Q: What does ML-r2SCAN+rVV10 with HSE06 band edges give for Al on Si's site in SiSe2 (P21/c) (in the growth that favours it most) (remark: further charges may be stable)?
A: The formation energy (EF = Eg/2) is 0.00 eV.

Q: What does ML-r2SCAN with HSE06 band edges give for an Al-on-Si antisite (Al_Si) in monoclinic Al4Si4S7O7 (P21/c) (in the growth regime where the defect forms most readily) (remark: further charges may be stable)?
A: The formation energy (EF = Eg/2) is 0.33 eV.